Ba5In2Sb6 has an ML-estimated lattice thermal conductivity of 0.74 W/(m K) at room temperature. LaCoPd has an ML-estimated lattice thermal conductivity of 1.80 W/(m K) at room temperature.